Learned estimates of DFT results for possibly hypothetical materials (not simulated directly):

Calculations on a Si substitutional on P in Al$_{4}$AsP$_{3}$ in Amm2 with ML-HSE (remark: further charges may be stable) yield a (+/0) charge transition level above the VBM of 0.22 eV. Calculations on a Cl substitutional on Se in Ba$_{3}$InSe$_{4}$Br in I4/mcm with ML-DD-RSH-CAM (remark: further charges may be stable) yield a (+/0) charge transition level above the VBM of 3.03 eV.